Surrogate-model predictions

wurtzite aluminum nitride in P63mc, hexagonal, defect pair of yttrium substituting for aluminum and sulfur substituting for nitrogen
functional: estimated HSE06 hybrid DFT
remark: shallow levels aren't counted
transition level ε(0/−1) measured down from the CBM: 0 eV

cubic boron arsenide in F-43m, cubic, defect pair of a manganese interstitial and zirconium substituting for boron
functional: surrogate HSE06 hybrid DFT
remark: shallow levels aren't counted
transition level ε(+1/0) measured down from the CBM: 0.17 eV

β-gallium oxide, defect pair of zinc substituting for gallium and indium substituting for gallium
functional: ML-HSE06 hybrid DFT
remark: shallow levels aren't counted
transition level ε(+1/0) measured down from the CBM: 3.53 eV

HfO2 in Pca21, Fe on Hf's site next to Sr on Hf's site
functional: surrogate HSE06 hybrid DFT
remark: shallow levels aren't counted
transition level ε(0/−1) measured down from the CBM: 4.8 eV

alpha-quartz SiO2 in P3221, Cd on Si's site next to interstitial Be
functional: ML-HSE06 hybrid DFT
remark: shallow levels aren't counted
transition level ε(0/−1) measured down from the CBM: 1.59 eV

hexagonal La2O3 in P-3m1, C on O's site next to interstitial Mn
functional: estimated HSE06 hybrid DFT
remark: shallow levels aren't counted
transition level ε(+3/+1) measured down from the CBM: 2.57 eV

α-Al2O3 in R-3c, Be on Al's site next to a vacancy of Al
functional: estimated HSE06 hybrid DFT
remark: shallow levels aren't counted
transition level ε(−2/−3) measured down from the CBM: 5.93 eV

4H-silicon carbide in P63mc, hexagonal, defect pair of a lithium interstitial and a beryllium interstitial
functional: estimated HSE06 hybrid DFT
remark: shallow levels aren't counted
transition level ε(+1/−1) measured down from the CBM: 0.09 eV

wurtzite gallium nitride, defect pair of a copper interstitial and cadmium substituting for gallium
functional: surrogate HSE06 hybrid DFT
remark: shallow levels aren't counted
transition level ε(+1/0) measured down from the CBM: 2.05 eV

B3 aluminum arsenide, defect pair of tungsten substituting for aluminum and indium substituting for aluminum
functional: surrogate HSE06 hybrid DFT
remark: shallow levels aren't counted
transition level ε(0/−1) measured down from the CBM: 0.17 eV

argutite (germanium dioxide), defect pair of a vanadium interstitial and a cobalt interstitial
functional: surrogate HSE06 hybrid DFT
remark: shallow levels aren't counted
transition level ε(+3/+2) measured down from the CBM: 1.55 eV

Si2N2O in Cmc21, Sn on Si's site next to interstitial N
functional: ML-predicted HSE06 hybrid DFT
remark: shallow levels aren't counted
transition level ε(+2/+1) measured down from the CBM: 6.22 eV